Estimated by a model fitted to DFT

Within estimated r²SCAN+rVV10, Cd(0001) bonded to RuO$_{2}$(110) (rutile structure) (remark: this method has passed no lab check, and failed one on pairs that react) is found to have a W$_{sep}$ of 1.4 J m⁻². a cubic V$_{3}$Si(100)/tetragonal TiGa$_{3}$(101) stack was studied in estimated r²SCAN+rVV10, where its W$_{sep}$ equals 3.64 J m⁻².